| Crystal | Space group | Theory | Remark | Result |
|---|---|---|---|---|
| film of V$_{8}$N(100) on InN(10$\bar{1}$0) | - | ML-r2SCAN+rVV10 with HSE06 band edges | this method failed a lab check | electron barrier -0.75 eV |
| YGa$_{3}$B$_{4}$O$_{12}$ | R32 | ML-r2SCAN meta-GGA | - | electronic permittivity by r2SCAN 3.33 |